Surrogate-model predictions

Task: estimate the estimated HSE06 result for Sc on Hf's site next to interstitial Mn in polar orthorhombic HfO2.
Answer: binding energy (positive if they attract) (between neutral defects) 3.44 eV

Task: estimate the ML-r2SCAN result for the -1 state of Ta_Al + V_Al complex in Al2O3 (R-3c) (corundum).
Answer: migration barrier 2.74 eV